CaCu2WO6 (space group F222, orthorhombic) by ML-r²SCAN+U (remark: without LO-TO splitting) => highest-frequency Γ mode without LO–TO splitting 859 1/cm
Ba3Sb2O8 (space group R-3m, rhombohedral) by ML-DFT-r2SCAN (remark: without LO-TO splitting) => highest-frequency Γ mode without LO–TO splitting 783 1/cm
La2Gd4Mg3Fe3O18 (space group P21/m, monoclinic) by ML-r²SCAN+U (remark: without LO-TO splitting) => highest-frequency Γ mode without LO–TO splitting 685 1/cm
InGa5O8F2 (space group C2/m) by ML-DFT-r2SCAN (remark: without LO-TO splitting) => highest-frequency Γ mode without LO–TO splitting 794 1/cm